| formula | method | remark | φ_Bn [eV] |
|---|---|---|---|
| NbP(001) [I4₁md] on a CuBr(110) [F-43m] substrate | ML-r²SCAN+rVV10 with HSE06 band edges | this method failed a lab check | 1.0 |
| TbAs(100) [Fm-3m] on an AlF₃(01-12) [R-3c] substrate | ML-r²SCAN+rVV10 with HSE06 band edges | this method failed a lab check; 4f levels left out | 2.3 |
| FeCo(110) [Pm-3m] on a Zn₂SnO₄(010) [Imma] [spinel (110)] substrate | ML-r²SCAN+rVV10 with HSE06 band edges | this method failed a lab check | 0.2 |
| TiN(100) [Fm-3m] on a MgTe(100) [Fm-3m] substrate | ML-r²SCAN+rVV10 with HSE06 band edges | this method failed a lab check | -0.1 |
| NbN(100) [Fm-3m] on a MgSb₂O₆(101) [P4₂/mnm] substrate | ML-r²SCAN+rVV10 with HSE06 band edges | this method failed a lab check | -0.1 |
| ZrTe(11-20) [P-6m2] on a MgO₂H₂(0001) [P-3m1] substrate | ML-r²SCAN+rVV10 with HSE06 band edges | this method failed a lab check | 1.8 |
| Nb(100) [Im-3m] on a FeP₂(010) [Pnnm] substrate | ML-r²SCAN+rVV10 with HSE06 band edges | this method failed a lab check | 0.4 |
| PtCoO₂(0001) [R-3m] on a KBr(110) [Fm-3m] substrate, coincidence cell 3 | ML-r²SCAN+rVV10 with HSE06 band edges | this method failed a lab check | 1.5 |
| Cr₂AlC(0001) [P6₃/mmc] on a K₂PtCl₆(110) [Fm-3m] substrate | ML-r²SCAN+rVV10 with HSE06 band edges | this method failed a lab check | 0.4 |
| Sc₂C(10-10) [P-3m1] on a MoS₂(0001) [R3m] substrate | ML-r²SCAN+rVV10 with HSE06 band edges | this method failed a lab check | 0.5 |
| Au(100) [Fm-3m] on a ZrCoBi(110) [F-43m] substrate | ML-r²SCAN+rVV10 with HSE06 band edges | this method failed a lab check | 0.6 |
| R32 Ni3Se2(10-11) on P-3m1 Pr2O2Se(01-11) | ML-r²SCAN+rVV10 with HSE06 band edges | this method failed a lab check; 4f levels left out | 1.7 |
| Ir(100) [Fm-3m] on a Ga₄GeO₈(20-1) [C2/m] substrate | ML-r²SCAN+rVV10 with HSE06 band edges | this method failed a lab check | 0.3 |
| AcH₂(110) [Fm-3m] on a CaHI(001) [P4/nmm] substrate | ML-r²SCAN+rVV10 with HSE06 band edges | this method failed a lab check | 0.1 |
| CuAu₃(111) [Pm-3m] on a Cu₃AsS₄(010) [Pmn2₁] substrate | ML-r²SCAN+rVV10 with HSE06 band edges | this method failed a lab check | 0.4 |
| Pnma NiSi(011) on P2/c MgWO4(010) | ML-r²SCAN+rVV10 with HSE06 band edges | this method failed a lab check | 0.3 |
| PdGe(011) [Pnma] on a ZnTe(100) [F-43m] substrate | ML-r²SCAN+rVV10 with HSE06 band edges | this method failed a lab check | 1.4 |
| Ti₈C₅(01-15) [R-3m] on a Pr₂O₂Te(101) [I4/mmm] substrate | ML-r²SCAN+rVV10 with HSE06 band edges | this method failed a lab check; 4f levels left out | 0.5 |
| La(111) [Fm-3m] on a CdCN₂(01-12) [R-3m] substrate | ML-r²SCAN+rVV10 with HSE06 band edges | this method failed a lab check | 1.3 |
| Pm-3m NiAl(110) on Pmna PdP2O6(010) | ML-r²SCAN+rVV10 with HSE06 band edges | this method failed a lab check | 2.0 |
| Ta(111) [Im-3m] on a MgSb₂O₆(001) [P4₂/mnm] substrate | ML-r²SCAN+rVV10 with HSE06 band edges | this method failed a lab check | 0.1 |
| NbB(010) [Cmcm] on a NdOBr(001) [P4/nmm] substrate | ML-r²SCAN+rVV10 with HSE06 band edges | this method failed a lab check; 4f levels left out | 1.1 |
| Y₂BiO₂(101) [I4/mmm] on a Te₄O₉(0001) [R-3] substrate | ML-r²SCAN+rVV10 with HSE06 band edges | this method failed a lab check | 0.5 |
| LiPb(11-20) [R-3m] on a PbS(110) [Fm-3m] substrate | ML-r²SCAN+rVV10 with HSE06 band edges | this method failed a lab check | -0.4 |
| Pm-3m MgPd(100) on Amm2 BaTiO3(010) | ML-r²SCAN+rVV10 with HSE06 band edges | this method failed a lab check | 0.1 |
| Ru(10-11) [P6₃/mmc] on a CuGaO₂(01-12) [R-3m] substrate | ML-r²SCAN+rVV10 with HSE06 band edges | this method failed a lab check | 1.1 |
| Mg(10-10) [P6₃/mmc] on a MgF₂(110) [P4₂/mnm] substrate | ML-r²SCAN+rVV10 with HSE06 band edges | this method failed a lab check | 1.9 |
| Hf(10-11) [P6₃/mmc] on a Ba₄As₂O(001) [I4/mmm] substrate | ML-r²SCAN+rVV10 with HSE06 band edges | this method failed a lab check | -0.2 |
| YB₄(001) [P4/mbm] on a SiO₂(01-11) [P3₂21] substrate | ML-r²SCAN+rVV10 with HSE06 band edges | this method failed a lab check | 2.6 |
| SrMg(110) [Pm-3m] on a Ba₂OTe(001) [P4/nmm] substrate | ML-r²SCAN+rVV10 with HSE06 band edges | this method failed a lab check | 0.1 |
| NbAs(103) [I4₁md] on a GaSe(0001) [P-6m2] substrate | ML-r²SCAN+rVV10 with HSE06 band edges | this method failed a lab check | 1.0 |
| AlTi₄N₃(0001) [P6₃/mmc] on an AlAsO₄(10-12) [P3₁21] substrate, coincidence cell 2 | ML-r²SCAN+rVV10 with HSE06 band edges | this method failed a lab check | 0.8 |